Approximate values: calculated results with some random noise added.

Method: approximate hybrid DFT (HSE06); property: (+2/0) charge transition level below the CBM; structure: the Al_{Zn}-Cl_{Se} associate in zinc-blende ZnSe (F4̄3m) (remark: the host may rearrange around Al_Zn–Cl_Se(0)); value: about -0.05 eV.
Q: What is the approximate r2SCAN+rVV10 with HSE06 band edges barrier height for holes going from AgInS₂ to NaN₃ for NaN₃(011̄2) with an AgInS₂(103) overlayer? A: about 0.71 eV.
The entry for Mo0.25W0.75S2 on HfSeS records the approximate r2SCAN+rVV10 with HSE06 band edges barrier height for electrons going from HfSeS to Mo₀.₂₅W₀.₇₅S₂ as 0.55 eV.
Note on Ba₃As₂O₈(0001) with a CaNb₂O₆(100) overlayer: barrier height for electrons going from Ba₃As₂O₈ to CaNb₂O₆ with approximate r2SCAN+rVV10 with HSE06 band edges is -0.18 eV.
The pairing energy (isolated defects minus complex) for neutral defects obtained with approximate hybrid DFT (HSE06) for the C_{O}-Lu_{Hf} associate in monoclinic HfO₂ is about 3.2 eV.
With approximate hybrid DFT (HSE06), the ΔEm ([0 0 1] direction) for K migration by the interstitial mechanism in TiO2 (P42/mnm, rutile, charge +1) is 1.95 eV.
Approximate DFT (r2SCAN) predicts the GB segregation free energy for Sn in the Ag matrix (T = 500 K) to be about -0.27 eV.
